TiTa3Ni12 (space group P4/mmm), (104) surface by an ML model of the study of adsorption in HSE06+D4 (starting from r2SCAN's structures) -> H2O adsorption energy (HSE06+D4) -1.04 eV
Ag2HgSnS4(110) surface (space group I-4, tetragonal) by an ML model of the study of adsorption in HSE06+D4 (starting from r2SCAN+rVV10's structures) -> S adsorption energy (HSE06+D4) 0.41 eV
Ti5Al2C3 MAX phase(10-17) surface by ML-r2SCAN meta-GGA -> hydrogen adsorption energy calculated with the r²SCAN functional -1.20 eV
C15 Laves phase CeIr2(111) surface by ML-RPBE -> RPBE adsorption energy of N -1.12 eV
EuCuAs(10-10) surface (space group P6_3/mmc, hexagonal) by ML-r2SCAN meta-GGA -> hydrogen adsorption energy calculated with the r²SCAN functional -0.52 eV
SrPd3Hf4O12(321) surface (space group Im-3, cubic) by ML-RPBE -> RPBE adsorption energy of H -1.10 eV
Ti3As7 (space group P-4m2), (112) surface by ML-r2SCAN meta-GGA -> sulfur adsorption energy calculated with the r²SCAN functional -1.16 eV
Y4Tc6O19(110) surface (space group I23, cubic) by ML-RPBE -> RPBE-calculated adsorption energy E_ads for CH3 0.17 eV
Lu2Ga4O9(100) surface (space group C2/m, monoclinic) by an ML model of the study of adsorption in HSE06 (starting from r2SCAN's structures) -> energy of adsorption of H2O from the Heyd–Scuseria–Ernzerhof (HSE06) functional -0.74 eV
NbCoAuZn(103) surface (space group P4mm, tetragonal) by ML-RPBE -> RPBE adsorption energy of H -0.52 eV
CoNi2Sb6(2-1-11) surface (space group P-31m, trigonal) by ML-RPBE -> RPBE adsorption energy of H 0.14 eV
Mn3Cr15Co19As2Pd3(11-20) surface (space group R3m, rhombohedral) by an ML model of the study of adsorption in HSE06 (starting from r2SCAN's structures) -> ΔE_H* (HSE06) -0.92 eV